# Machine-learning estimates for real and hypothetical materials (not first-principles results)

melt-quenched amorphous tellurium aluminum titanium oxide (Te0.72Al0.2Ti0.08O1.9) was studied in ML-r2SCAN with HSE06's shift (remark: a learned potential made the glass; this method failed a lab check), where its predicted Tauc gap equals 3.68 eV.